Crystal  Space group  Case  Functional  Remark  Result
In2Ga7  #162  (2-1-12) face  ML-RPBE  -  adsorption energy of H by RPBE 0.48 eV
Cd(0001) on Ta2C(01−12) (anti-CdI2 structure)  -  -  ML-r2SCAN+rVV10  this method failed a lab check  work of separation 2.52 J/m²
La5Pb3Ge  P63/mcm  -  ML-r2SCAN meta-GGA  -  formation energy -0.83 eV/atom
SrZrO3/AgNbO3 grown on La0.5Y0.5ScO3(001)  -  -  an ML model of a dielectric-dependent hybrid with spin–orbit coupling  this method failed a lab check  hole barrier from the first layer into the second -1.31 eV
Sr3Cu2O4F2  #19  -  ML-r2SCAN meta-GGA  -  predicted band gap 1.07 eV
I-4 Zr3Te(100) on F-43m GaP(110)  -  -  ML-r2SCAN+rVV10 with HSE06 band edges  this method failed a lab check  electron barrier 1.17 eV
Mn2CoRh  I-4m2  -  ML-r2SCAN meta-GGA  -  formation energy -0.18 eV/atom
La (001) in contact with TaN-ended Ta2N (10−11)  -  -  ML-r2SCAN+rVV10  this method failed a lab check  work of separation 2.57 J/m²